Estimated by a model fitted to DFT

We ran surrogate r²SCAN+rVV10 on Pm-3m ScRh3(111) on Fd-3m YIr2(111) and found that its interfacial work of separation is 4.41 J m⁻².

When the cubic NiMnSb (111)/rhombohedral Ti5Al2C3 (0001) interface is calculated with surrogate r²SCAN+rVV10, the interfacial work of separation is 3.41 J m⁻².